Crystal, Symmetry, Case, Functional, Remark, Result
K7Mn10Tl2P7O21F29, P-1, -, ML-HSE06, -, electronic permittivity 2.4
(01-12) NbCu3Ge2Ir3 surface, "R-3m, no. 166", -, ML-r2SCAN, -, work function 4.7 eV
Zr2In3Ag10Pt5, Amm2, -, ML-r2SCAN, -, estimated band gap 0.0 eV
"Pnma NiGe(101) on Pnma BeAl2O4(101), fit 2", -, -, ML-r²SCAN+rVV10 with HSE06 band edges, this method failed a lab check, electron barrier 4.4 eV
NaAm(CO3)2, Pmc21, O vacancy, ML-HSE06, further charges may be stable, transition level above valence band (0/-1) 3.4 eV
V7Ga24Cu24Au, "R-3m, no. 166", -, ML-r2SCAN, -, formation energy -0.1 eV per atom
amorphous Ge0.8Al0.1Ti0.1O1.16N0.52, -, -, ML-r2SCAN, a learned potential made the glass, estimated gap with tail states 2.3 eV
Sr29La2O32, "I4/mmm, no. 139", -, ML-HSE06, -, estimated band gap 4.6 eV
Ti2CrIn3, "R-3m, no. 166", -, ML-r2SCAN, -, bulk modulus 88 GPa
"amorphous Ga2O3–In2O3–SnO2 (44.5 mol% Ga2O3, 23.5 mol% In2O3, 31.9 mol% SnO2)", -, -, ML-r²SCAN+rVV10, a learned potential made the glass, formation energy -1.9 eV/atom
Fm-3m Co2FeAl(100) on top of P-4m2 InGaSb2(100) [zincblende (110)], -, -, ML-r²SCAN+rVV10 with HSE06 band edges, this method failed a lab check, electron barrier -0.1 eV
"junction between Ba0.5Pb0.5TiO3 and KTa0.75Sb0.25O3, (001) orientation, at the in-plane lattice constant of LaScO3", -, -, an ML model of a dielectric-dependent hybrid + spin-orbit coupling, this method failed a lab check, hole barrier from the first layer into the second 1.0 eV
Re2OF8, "P-1, no. 2", -, ML-HSE06, -, estimated band gap 1.6 eV
Ho2Mo2Y3, C2/m, (31-1) surface, an ML model of the study of adsorption in HSE06+D4 (starting from r²SCAN+rVV10's structures), -, adsorption energy of S by HSE06+D4 -3.9 eV
NaCaSiO3(OH), "P21, no. 4", nitrogen replacing oxygen (N_{O}), ML-r²SCAN with HSE06 band edges, further charges may be stable, transition level above valence band (0/-1) 2.3 eV
KY2B2RhSe2O14, "C2/c, no. 15", -, ML-HSE06, -, electronic permittivity 3.5
LaHO, "P4/nmm, no. 129", -, ML-r2SCAN, without LO-TO splitting, highest zone-center phonon frequency 979 cm⁻¹
amorphous As29Ag8Se63, -, -, ML-r²SCAN+rVV10, a learned potential made the glass, formation energy 0.0 eV/atom
a-Tm2O3/Si interface, -, -, ML-r²SCAN with hybrid band edges, a learned potential made the glass; this method failed a lab check; 4f levels left out, electron barrier 1.6 eV
K4SnS4, "P-421c, no. 114", -, ML-DD-RSH-CAM with spin-orbit coupling, -, estimated band gap 4.9 eV
P63/mmc Os(0001) on R-3m PtCoO2(0001), -, -, ML-r²SCAN+rVV10, this method failed a lab check, work of separation 6.6 J/m²
(11-24) NiPd3Sn4 surface, "P63mc, no. 186", -, ML-RPBE, -, adsorption energy of N by RPBE 1.4 eV
InGa2Cu3S9, "P-3m1, no. 164", -, ML-r2SCAN, -, estimated band gap 0.0 eV
Na5Mg6Zn4Al5S20, "R3m, no. 160", -, ML-r2SCAN, -, electronic permittivity by r2SCAN 4.2
RuZn3In8Sn4P16, "I-4m2, no. 119", -, ML-HSE06, -, estimated band gap 0.6 eV
GaN(000-1)/HfRh interface, -, -, ML-r²SCAN with HSE06 band edges, this method failed a lab check, electron barrier 0.8 eV
Nb-terminated NbB2(0001) (aluminium diboride structure) covered by NiAl(110), -, -, ML-r²SCAN+rVV10, this method failed a lab check, work of separation 4.4 J/m²
Ag2HfO3, "Immm, no. 71", -, ML-r2SCAN, -, estimated band gap 0.9 eV
Cu2Hf2O5, Immm, -, ML-r2SCAN, -, mean electron effective mass 0.7 electron masses
Th2Zr3Sc7N11, Pmmn, -, ML-r2SCAN, -, estimated band gap 0.0 eV
Sr3Bi2Te2S4, "R-3m, no. 166", -, ML-r²SCAN+rVV10, -, hole mass 0.9 m_e
BaTa2O6, "P-31m, no. 162", temp. 300 K, ML-r2SCAN, -, isotopically pure lattice thermal conductivity 3 W/(m K)